A fitted model's guesses for real and hypothetical materials (not first-principles results):

When HfPbMoO6 (space group P42nm) is calculated with ML-r2SCAN+U shifted to the HSE06 gap, the RI (long-wavelength limit) is 2.41.
We ran ML-r2SCAN meta-GGA on Hf5ZnCo2Re6Ir3 (space group Pmmm) and found that its elastic tensor component C12 is 178 GPa.
When NiSb3Pd6Rh6 (space group Cm) is calculated with ML-r2SCAN meta-GGA, the reflectance at 650 nm is 63.9 %.
When KCdAsO4 (space group Pnma) is calculated with ML-r2SCAN meta-GGA, the VB1–VB2 splitting is 0.001 eV.
We ran ML-r2SCAN+rVV10 on Ca2BiAs (space group I-42d) and found that its largest phonon band gap is 11 cm-1.
When Fm-3m Ir(111) on F-43m AlSb(111)B is calculated with ML-r2SCAN+rVV10, the minimum interfacial distance is 2.46 Å.
We ran ML-r2SCAN meta-GGA on Zn3PdSb (space group C2/m) and found that its RMS Fermi velocity is 7.9 ×10⁵ m/s.
We ran ML-r2SCAN meta-GGA on Rh5In6 (space group Immm) and found that its DOS at E_F is 0.348 per eV per atom.
When Y8SbAs3Te4 (space group R-3m) is calculated with ML-r2SCAN+rVV10, the ε″ (interband, 1.5 eV) is 3.18.
We ran ML-r2SCAN meta-GGA on Sb2S3 (space group P-31c) (at 300 K) and found that its median group velocity of heat-carrying phonons is 1.90 km s⁻¹.
We ran ML-r2SCAN meta-GGA on Sc11Ga20ReO48 (space group F222) (temp. 300 K) and found that its cutoff frequency for 50% of the phonon heat transport is 62.7 cm-1.
We ran ML-r2SCAN meta-GGA on ScZrMnCo3 (space group R3m) and found that its v_m is 3.02 km s⁻¹.
We ran ML-r2SCAN meta-GGA on In2Au3Ga (space group C2/c) and found that its ε″ (interband, 1.5 eV) is 32.0.
When Ba2Sr6MgHg3Sb4As4 (space group P1) is calculated with ML-r2SCAN meta-GGA, the optical polarizability is 85 Å³ per formula unit.
When AgZn2PSe4 (space group I-42m) (temp. 300 K) is calculated with ML-r2SCAN meta-GGA, the 4ph percentage of the scattering rate of heat-carrying modes is 22.9.
We ran ML-r2SCAN+rVV10 and r2SCAN on GeS2 (germanium disulfide) (space group Fdd2) and found that its largest shear piezoelectric strain coefficient is 7.9 pC/N.